Surrogate-model predictions

[ML-estimated HSE06] monoclinic HfO2, nearest-neighbor pair of a S atom occupying an O site and Re at a Hf site: binding energy of the complex formed via Re_Hf(+1) + S_O(0) → Re_Hf–S_O(+1) = 0.6 eV
[ML-HSE06] diamond cubic Si (Fd-3m), As in place of one Si atom paired with Ge at a Si site: Fermi-level-dependent binding energy at the conduction band's bottom = -0.01 eV